Estimates from a network trained on simulations for materials that may not exist (not calculations).

Within ML-r2SCAN meta-GGA, Ni6AgPt (space group P4/mmm) is found to have an ε″ (interband, 0.5 eV) of 85.
Within ML-r2SCAN meta-GGA, Sc6Cu2Ag (space group Immm) is found to have an ε″ (interband, 0.5 eV) of 69.